Estimates, from a fitted model

Columns: ML-estimated Poisson's ratio; ML-estimated Debye characteristic temperature [K]; ML-estimated Young's modulus E [GPa]; ML-estimated shear modulus G [GPa]; ML-estimated enthalpy of formation from the elements [eV/atom]
Ru0.99Fe0.01 | 0.24, 547, 480, 193, 0.00
Co4TlBrO6 | 0.33, 307, 90, 34.3, -1.08
Ta0.03V0.97N0.87 | 0.26, 716, 383, 152, -1.14
Cu2Ga0.02Ge0.98Se3 | 0.28, 245, 58, 22.8, -0.30
AlCo2O2 | 0.31, 516, 203, 75, -1.74
Ti3Nb2C3Fe2 (Fm-3m, #225) | 0.26, 529, 288, 112, -0.62
Ta2Hf2C3N | 0.21, 542, 479, 202, -1.16
Zr0.99V0.01C0.94 (Fm-3m, #225) | 0.19, 703, 399, 167, -1.06
La3SbS7 | 0.28, 265, 68, 26.9, -1.80
As3S12H8I | 0.28, 202, 18.2, 7.2, -0.13
WNiO3 | 0.32, 426, 219, 83, -1.71
ZnEr4S7 | 0.29, 283, 91, 35.1, -2.09
Hf4TaO4N (Fm-3m) | 0.29, 371, 295, 118, -2.64